Estimates, from a fitted model

Columns: ML-estimated shear modulus [GPa]; ML-estimated Debye temperature [K]; ML-estimated thermal conductivity [W m⁻¹ K⁻¹]; ML-estimated melting point [K]; ML-estimated energy of formation [eV/atom]
CdSiAsP = 36 305 6.5 1233 -0.23
Ca2NiAlPO3 = 59 471 6.7 1856 -2.52
Mo$_{4}$Nd$_{2}$Al$_{3}$C$_{2.95}$Ge$_{0.05}$ = 90 411 16.2 2010 -0.41
Cr$_{2}$NSi = 120 664 14.2 1699 -0.49
Pr3Si2 = 33 251 2.06 1672 -0.75
NaYV4O12 = 30 403 2.78 1276 -2.64
niobium cobalt carbide (Nb$_{2}$CoC) = 100 428 18.8 2019 -0.40
Hf$_{2.6}$Mn$_{0.4}$ intermetallic = 52 211 9.6 1850 -0.07
TiC$_{0.9462}$N$_{0.0498}$ (Fm-3m, No. 225) = 200 940 40.8 3244 -0.99
lanthanum molybdenum carbide (LaMoC) = 48 282 8.1 1978 -0.32
yttrium silver fluoride (YAgF$_{4}$) = 29 316 1.60 1163 -3.32
Li3Nd3GdAlGe10 = 42 300 7.3 1243 -0.62
Zn$_{0.58}$Co$_{0.0196}$Ni$_{0.44}$Pt$_{0.9604}$ intermetallic = 69 285 44.1 1414 -0.37
BaPt(AsO$_{4}$)$_{2}$ = 31 298 2.81 1287 -1.66
BaS$_{0.8}$Mo$_{0.2}$O$_{4}$ = 21 291 2.35 1278 -2.48
Mg$_{2}$Si$_{0.49}$Sn$_{0.15}$Bi$_{0.01}$Pd$_{0.35}$ = 34 369 23.9 1074 -0.33
ErZrAu$_{3}$ intermetallic = 44 214 18.7 1742 -0.77
Nb0.96V0.04C0.967 = 200 777 48.4 3560 -0.71
nickel platinum boride (Ni$_{19}$Pt$_{3}$B$_{10}$) = 90 425 22.2 1394 -0.28
indium tungsten oxide (In$_{2}$WO$_{6}$) = 79 449 10.2 1892 -2.04
Sm0.0754Tm0.8676O = 79 359 12.9 2573 -3.26
Nb$_{0.97}$Zr$_{0.03}$ intermetallic = 34 269 36.7 2613 -0.03
Fe$_{2}$GeH$_{2}$O$_{5}$ = 37 437 3.46 1146 -1.52
Y0.947Co0.053 = 20 228 2.43 1334 -0.09